ML-r2SCAN+rVV10 predicts that KCsNpCl6 (space group P-31c, trigonal) has an effective hole mass of 42 m_0.
ML-r2SCAN+rVV10 gives K5Na13Ba9O18 (space group P31m, trigonal) an effective hole mass of 6 m_0.
ML-r2SCAN gives Bi7AlV24O72 (space group C2, monoclinic) an effective hole mass of 9 m_0.
ML-r2SCAN+U predicts that Mn4TiTc3O12 (space group P1, triclinic) has an effective hole mass of 6 m_0.